{"formula": "As19Sb8Se38S35 glass", "xc": "ML-r2SCAN+D3", "remark": "a learned potential made the glass", "energy of formation [eV per atom]": -0.02}
{"formula": "amorphous Sb59Sc24La17 oxynitride with 22% N", "xc": "ML-DFT (r2SCAN)", "remark": "a learned potential made the glass", "energy of formation [eV per atom]": -2.03}
{"formula": "amorphous Ga95Ta5 oxide", "xc": "ML-DFT (r2SCAN)", "remark": "a learned potential made the glass", "energy of formation [eV per atom]": -2.29}
{"formula": "(La2O3)0.37(MgO)0.37(GeO2)0.26 glass", "xc": "ML-DFT (r2SCAN)", "remark": "a learned potential made the glass", "energy of formation [eV per atom]": -3.13}
{"formula": "amorphous Si69Sr22Mg9 oxide", "xc": "ML-DFT (r2SCAN)", "remark": "a learned potential made the glass", "energy of formation [eV per atom]": -3.03}
{"formula": "(MgO)0.758(Sc2O3)0.242 glass", "xc": "ML-DFT (r2SCAN)", "remark": "a learned potential made the glass", "energy of formation [eV per atom]": -3.08}
{"formula": "amorphous Si68Y32 oxynitride with 9% N", "xc": "ML-DFT (r2SCAN)", "remark": "a learned potential made the glass", "energy of formation [eV per atom]": -3.00}
{"formula": "(SiO2)0.63(Al2O3)0.281(Ta2O5)0.089 glass", "xc": "ML-DFT (r2SCAN)", "remark": "a learned potential made the glass", "energy of formation [eV per atom]": -2.98}
{"formula": "(MgO)0.431(Ta2O5)0.15(Al2O3)0.157(SiO2)0.261 glass", "xc": "ML-DFT (r2SCAN)", "remark": "a learned potential made the glass", "energy of formation [eV per atom]": -2.99}
{"formula": "amorphous Mg57S38Ta5 oxide", "xc": "ML-DFT (r2SCAN)", "remark": "a learned potential made the glass", "energy of formation [eV per atom]": -2.70}
{"formula": "amorphous As44Ga13Se43", "xc": "ML-r2SCAN+D3", "remark": "a learned potential made the glass", "energy of formation [eV per atom]": -0.15}
{"formula": "amorphous Al50Sb50 oxide", "xc": "ML-DFT (r2SCAN)", "remark": "a learned potential made the glass", "energy of formation [eV per atom]": -2.40}